Estimates, from a fitted model

For each compound: ML-estimated Debye temperature θ_D [kelvins]; ML-estimated shear modulus [GPa]; ML-estimated enthalpy of formation [eV/atom]; ML-estimated bulk modulus [GPa]
lanthanum platinum germanide (LaPt0.27Ge1.73) = 267, 41.0, -0.89, 86
intermetallic PdIr = 360, 120, 0.07, 266
Zr2La3B2N3 (#139) = 389, 73, -1.37, 127
barium nickel phosphide (BaNiP) = 267, 32.4, -0.93, 73
intermetallic Mn0.1Yb0.9 (#229) = 127, 12.0, -0.04, 21.3
intermetallic BaSn9Ir2 (#191) = 211, 33.6, -0.38, 71
Ir0.58Rh0.36Se1.75S0.25 = 253, 47.0, -0.46, 113
SrP4 = 276, 18.9, -0.62, 31.7
nickel gold nitride (Ni6Au6N) = 240, 51, 0.04, 184
intermetallic Ta1.38Ru0.62 = 329, 105, -0.33, 248
Ca0.8Sr0.2Pd3P = 239, 43.7, -0.85, 116
Zn8Ti5 (I-43m) = 379, 59, -0.27, 112
platinum arsenide (PtAs3) = 319, 70, -0.41, 147
intermetallic LaPd4Al12 (#204) = 431, 60, -0.60, 109
intermetallic Lu2Ni3Co5 (#128) = 313, 59, -0.28, 142
yttrium rhodium oxide (YRhO) = 365, 69, -2.13, 170
calcium gadolinium nickel oxide (CaGd2NiO5) = 387, 73, -3.07, 141
TbP2Ga9 = 281, 37.5, -0.35, 69
Au2.66Fe1.5Co3.5B2 = 296, 65, -0.07, 198
Mo5P0.7B2.3 = 499, 141, -0.41, 286
cesium rhodium fluoride (Cs2Rh3F3) = 187, 18.1, -1.50, 40.4
SmSr0.51Ba0.49VCl4 = 229, 18.5, -2.23, 34.0
intermetallic BaTb2Al9 = 372, 45.6, -0.41, 65
intermetallic Lu10Al2.32Ni1.68 = 215, 32.4, -0.35, 65